| crystal | space group | theory | result |
|---|---|---|---|
| YNiIrSn2 | I-4m2 | ML-r2SCAN | DOS at EF 0.56 per eV per atom |
| HfFe16NiPt3C2 | Cmcm | ML-PBEsol | modulus of elasticity 232 GPa |
| Ti2SnO2 | C2/m | ML-r2SCAN | ρλ product along the least favorable axis 57 ×10⁻¹⁶ Ω m² |
| CaY3Mg2 | P4/mmm | ML-r2SCAN | ρλ 28 ×10⁻¹⁶ Ω m² |
| Ru7Te | Im-3m | ML-r2SCAN | unsigned degree of spin polarisation at EF 4 % |
| Ca2ZnNi3As4 | P-4m2 | ML-r2SCAN | Debye temperature 330 K |
| EuScAlSi | Pmc21 | ML-r2SCAN | bulk modulus of elasticity 62 GPa |
| cubic Li2S(111) on a γ-Sr2GeSe4(100) substrate | - | ML-r²SCAN+rVV10 with HSE06 band edges | Ec(film) - Ec(substrate) 1.6 eV |